Surrogate-model predictions

3C-SiC, Sr on Si moving with a neighbouring V_Si with charge +2
functional: ML-predicted r2SCAN
diffusion barrier: 5.5 eV

Al2O3 (space group R-3c), -5 state of Cu on the Al site paired with a Al vacancy, corundum
functional: ML-estimated r2SCAN
rate-limiting migration barrier: 2.24 eV